Predictions of a model fitted to DFT (not simulated directly):

Crystal, Functional, Result
cubic platinum diphosphide (110) on δ-UO3(100), ML-r²SCAN+rVV10 with HSE06 band edges, VBO (PtP2 − UO3) 1.3 eV
fcc indium metal(111) surface, ML-r2SCAN meta-GGA, energy of adsorption of H2O (r²SCAN meta-GGA) -0.2 eV